compound & functional & remark & work of separation with slabs frozen at the interface geometry [J m⁻²] \\
\hline
SbSr on amorphous ZrO2 & ML-r2SCAN & a learned potential made the glass & 1.87 \\